Note: every value here is a machine-learned estimate of the named method's result; none was calculated or measured. Some random noise has been added.

Estimated relaxed work of adhesion for the In(101)/Nb-ended NbB2(0001) (aluminium diboride structure) interface after the addition of a sheet density of 9.3e14 Cl atoms per cm² (remark: not checked against measurements) (surrogate r2SCAN): about 0.06 J/m2.
The surrogate HSE06 number for the neutral-state binding energy of the first-neighbour pair formed by Zr occupying one B site and the Ta_i defect in zinc-blende BAs is about 2.0 eV.
The neutral-pair binding energy (positive when the pair is more stable than its separate neutral parts) obtained with surrogate HSE06 for a complex of O substituting for Si and an interstitial Sc atom at nearest-neighbour separation in SiGe, ordered as zinc blende (the real alloy is random) is 2.4 eV.
If surrogate r2SCAN+rVV10 is used for Co(0001) on rutile-type TiO2(100) with Mn impurities at 6.2e14 cm⁻² between them (remark: this method failed a lab check: a work of adhesion's change between two substrates), the resulting separation energy per unit area (after relaxation, impurity kept on the side that minimizes the energy) is 1.3 J/m2.
System: an interface holding a sheet density of 4.7e14 S atoms per cm² between Ir(111) and Sr2TiO4(001) (K2NiF4 structure) (remark: not checked against measurements); functional: surrogate r2SCAN; interfacial work of separation (both surfaces relaxed, impurity retained by the one that binds it more strongly): 0.2 J/m2.
The interface segregation energy (lowest-energy interface site minus semiconductor bulk site) for O at an interstitial site at the Si(111) face beneath a layer of Zr5Ge3 (remark: an idealized interface), according to surrogate r2SCAN, is -1.6 eV.
Surrogate r2SCAN puts the segregation energy (minimum dopant energy over interface sites minus its energy within the semiconductor) for Cr at an interstitial site at the buried interface of ScPt3 (relaxed from COD 1523300)-covered Si(111) (remark: an idealized interface) at about -1.7 eV.
The surrogate r2SCAN+rVV10 prediction for the relaxed interfacial work of separation of a film of Os(0001) on Nb2O5(110) (B-type pentoxide structure) with N at 0.58 monolayer coverage at the interface (remark: this method failed a lab check: a work of adhesion's change between two substrates) is 0.89 J/m2.
The value we adopt for the surrogate HSE06 defect-pair binding energy of substitutional Si on the O site as a nearest neighbour of a single Ta interstitial in Al2O3 (C2/m) (remark: all defects neutral) is 4.9 eV.
Question: For Zn on the Si sublattice placed at the NbAu2-on-Si(001) interface (remark: an idealized interface), what is the interfacial segregation energy (energy at the preferred interface site, taking the semiconductor interior as zero) in surrogate r2SCAN? Answer: -1.84 eV.
Here the relaxed separation work for Au(001) bonded to Pd2Si(11-21) (Fe2P structure) with 0.40 ML of O in between (remark: this method has passed no lab check, and failed one on pairs that react) is given by surrogate r2SCAN+rVV10 as about 1.5 J/m².
This section concerns an interstitial W atom at the plane of contact between amorphous Y0.6B0.4O1.5 and Si(001) (remark: an idealized interface; a learned potential made the glass), whose solute segregation energy (energy with the dopant at its preferred interface site less that with it in the semiconductor) in surrogate r2SCAN is 0.4 eV.
The relaxed separation work that surrogate r2SCAN assigns to the Mg(0001)/TiN(001) (rock salt structure) stack with 4.1e14 F atoms per square centimetre between the layers (remark: not checked against measurements) is 0.8 J/m2.
As for C at a site normally held by Se next to a single Mo adatom in monolayer MoSe2, the binding energy (energy released when two neutral defects form a neutral pair) with surrogate HSE06 comes out at about 1.8 eV.
For GaP containing the F_P substitutional defect and the Cl-on-P substitution as nearest neighbours, the binding energy (separated minus paired, all defects neutral) at the surrogate HSE06 level of theory is about 0.95 eV.
The interstitial detachment energy (cost of moving the added interstitial far from the cluster, all species neutral) that surrogate HSE06 assigns to Si (Fd-3m) containing the N_i defect attached to the dopant-decorated vacancy Sn4V is 2.83 eV.
With surrogate HSE06, the binding energy for In substituting for Ge in the first coordination shell of one Ni atom in an interstitial position in SiGe (remark: all defects neutral) is 1.3 eV.
For Si (Fd-3m) containing an interstitial Zr atom attached to a dopant-vacancy complex of composition NV, the surrogate HSE06 attachment energy (one extra neutral interstitial joining a neutral cluster, positive if bound) is 4.2 eV.
